Surrogate-model predictions

β-Zr$_2$N$_2$S (0001)/orthorhombic SrCaSi (001) stack; estimated r2SCAN+rVV10; ideal work of separation: 1.05 J/m2
rhombohedral Sb (01-15)/L10 NbIr (110) stack; estimated r2SCAN+rVV10; ideal work of separation: 2.54 J/m2
tetragonal Ga$_2$AsP (112) [zincblende (110)]/β-Mg$_2$Si (110) stack; estimated r2SCAN+rVV10; ideal work of separation: 1.13 J/m2
cubic NiAl (111)/tetragonal Sr$_2$ZnN$_2$ (110) stack; estimated r2SCAN+rVV10 (remark: this method failed a lab check: work of separation); ideal work of separation: 2.15 J/m2
bcc Mo (100)/trigonal BaMg$_2$As$_2$ (10-11) stack; estimated r2SCAN+rVV10 (remark: this method failed a lab check: work of separation); ideal work of separation: 1.57 J/m2
rhombohedral Ni$_3$Se$_2$ (10-11)/cubic YP (100) stack; estimated r2SCAN+rVV10; ideal work of separation: 1.37 J/m2
cubic TaN (100)/SiO$_2$ (100) (P4$_1$2$_1$2) stack; estimated r2SCAN+rVV10 (remark: this method failed a lab check: work of separation); ideal work of separation: 2.39 J/m2
tetragonal NbP (103)/tetragonal NiF$_2$ (110) stack; estimated r2SCAN+rVV10 (remark: this method failed a lab check: work of separation); ideal work of separation: 0.68 J/m2
cubic NbN (100)/orthorhombic CaAg (001) stack; estimated r2SCAN+rVV10; ideal work of separation: 1.32 J/m2
Im-3m Cr(110) on P63/mmc Hf2S(0001); estimated r2SCAN+rVV10; ideal work of separation: 3.41 J/m2
orthorhombic V$_2$B$_3$ (010)/marcasite-type CuSe$_2$ (001) stack; estimated r2SCAN+rVV10; ideal work of separation: 3.2 J/m2
hexagonal Ru (0001)/D8m V$_5$Si$_3$ (100) stack; estimated r2SCAN+rVV10; ideal work of separation: 5.28 J/m2
cubic YPd$_3$ (110)/tetragonal AgAlSe$_2$ (101) stack; estimated r2SCAN+rVV10 (remark: this method failed a lab check: work of separation); ideal work of separation: 1.74 J/m2
tetragonal Ta$_2$Ni (110)/hexagonal NbSi$_2$ (0001) stack; estimated r2SCAN+rVV10; ideal work of separation: 5.72 J/m2
fcc Cu (110)/tetragonal Nb$_3$Si$_2$ (100) stack; estimated r2SCAN+rVV10; ideal work of separation: 3.75 J/m2
cubic Laves phase ZrW$_2$ (110)/bcc Ra (110) stack; estimated r2SCAN+rVV10; ideal work of separation: 1.92 J/m2